According to ML-r2SCAN with HSE06 band edges, GdSi on O-terminated diamond(111) (remark: this method failed a lab check; 4f levels left out) has an n-type barrier height of 3.01 eV.